| Compound | Space group | Functional | Predicted bandgap [eV] |
|---|---|---|---|
| ordered Sr0.5Ca0.5MnO3 | P21/c | ML-r2SCAN+U | 1.35 |